orthorhombic Fe2S3Zn [No. 62]
functional: ML-r2SCAN and HSE06
ε_s: 9.5

Rb2Ba5LuRu2O12 [P2/c]
functional: ML-hybrid DFT (HSE06)
ε_s: 19.0

zinc-blende MnTe
functional: ML-r2SCAN+rVV10 and PBEsol+U
ε_s: 8.9

monoclinic Ag3Ge2NaO6 [No. 12]
functional: ML-r2SCAN and HSE06
ε_s: 9.5